* F-43m GaAs (111)B on an Imm2 SrSi6N8 (100) substrate: ML-r2SCAN+rVV10 with HSE06 band edges hole barrier from GaAs into SrSi6N8 1.94 eV
* F-43m TiCoSb (110) on a Pm-3m Ca3BiN (110) substrate: ML-r2SCAN+rVV10 with HSE06 band edges hole barrier from TiCoSb into Ca3BiN -0.67 eV
* P63mc CdBr2 (0001) [4H polytype] on a P63/mmc YCuO2 (11-22) substrate, fit 2: ML-r2SCAN+rVV10 with HSE06 band edges hole barrier from CdBr2 into YCuO2 -2.82 eV
* I41/a CaWO4 (001) on a P42/mnm MnF2 (100) substrate, fit 2: ML-r2SCAN+rVV10 with HSE06 band edges hole barrier from CaWO4 into MnF2 -1.52 eV
* P-3m1 ZrS2(0001) on Pa-3 MgSe2(110): ML-r2SCAN+rVV10 with HSE06 band edges hole barrier from ZrS2 into MgSe2 -0.71 eV
* P63/mmc TlInS2(10-12) on P21/c Ca3WO6(10-1): ML-r2SCAN+rVV10 with HSE06 band edges hole barrier from TlInS2 into Ca3WO6 2.42 eV
* Pnnm FeAs2 (101) on a Pm-3m BaSnO3 (110) substrate: ML-r2SCAN+rVV10 with HSE06 band edges hole barrier from FeAs2 into BaSnO3 2.42 eV
* Fm-3m NaI(100) on F-43m TiPtGe(110): ML-r2SCAN+rVV10 with HSE06 band edges hole barrier from NaI into TiPtGe -2.76 eV
* I-42d CuBS2 (101) on an I41/amd ZrSiO4 (100) substrate: ML-r2SCAN+rVV10 with HSE06 band edges hole barrier from CuBS2 into ZrSiO4 3.65 eV
* F-43m GaAs(100) on R-3m RbHoSe2(0001), fit 2: ML-r2SCAN+rVV10 with HSE06 band edges (remark: 4f levels left out) hole barrier from GaAs into RbHoSe2 -0.53 eV
* Fd-3m Ge(100) on P-3m1 Ge2Sb2Te5(0001): ML-r2SCAN+rVV10 with HSE06 band edges hole barrier from Ge into Ge2Sb2Te5 0.29 eV
* P-3m1 Ac2O3 (0001) on a P-3m1 SrZn2P2 (0001) substrate: ML-r2SCAN+rVV10 with HSE06 band edges hole barrier from Ac2O3 into SrZn2P2 -2.54 eV
* R-3 CrBr3 (0001) on a Pnma SrCaSn (001) substrate: ML-r2SCAN+rVV10 with HSE06 band edges hole barrier from CrBr3 into SrCaSn -2.02 eV
* Immm LiC (011) on a Pm-3m BaSnO3 (100) substrate: ML-r2SCAN+rVV10 with HSE06 band edges hole barrier from LiC into BaSnO3 -0.09 eV
* P-4m2 AlInAs2(100) [zincblende (110)] on R-3m RbHoSe2(10-14): ML-r2SCAN+rVV10 with HSE06 band edges (remark: 4f levels left out) hole barrier from AlInAs2 into RbHoSe2 0.74 eV
* I4/m Ga2Te5 (101) on a Pa-3 RuTe2 (110) substrate, fit 2: ML-r2SCAN+rVV10 with HSE06 band edges hole barrier from Ga2Te5 into RuTe2 0.23 eV
* I41/a CaMoO4 (001) on an I-42d SiO2 (101) substrate: ML-r2SCAN+rVV10 with HSE06 band edges hole barrier from CaMoO4 into SiO2 0.38 eV
* Cm ScAl3N4 (010) [wurtzite (11-20)] on a P42/nmc HfSe2 (101) substrate: ML-r2SCAN+rVV10 with HSE06 band edges hole barrier from ScAl3N4 into HfSe2 -1.45 eV
* Fddd SrN6 (011) on a P63/mmc AgCoO2 (10-10) substrate: ML-r2SCAN+rVV10 with HSE06 band edges hole barrier from SrN6 into AgCoO2 -0.80 eV
* Fm-3m KBr (100) on a P42/mnm SnO2 (100) substrate: ML-r2SCAN+rVV10 with HSE06 band edges hole barrier from KBr into SnO2 1.01 eV
* Cmc21 Gd3GaO6(110) on C2/c YNbO4(010): ML-r2SCAN+rVV10 with HSE06 band edges (remark: 4f levels left out) hole barrier from Gd3GaO6 into YNbO4 1.05 eV
* R-3m NaYS2 (10-14) on a Fm-3m SnTe (110) substrate: ML-r2SCAN+rVV10 with HSE06 band edges hole barrier from NaYS2 into SnTe -2.07 eV
* Cmcm CaPtO3 (110) on a P63mc ZnS (0001)B [4H polytype] substrate, fit 2: ML-r2SCAN+rVV10 with HSE06 band edges hole barrier from CaPtO3 into ZnS 0.41 eV
* P4mm BaTiO3 (100) on a Pa-3 ZnSe2 (100) substrate: ML-r2SCAN+rVV10 with HSE06 band edges hole barrier from BaTiO3 into ZnSe2 -1.43 eV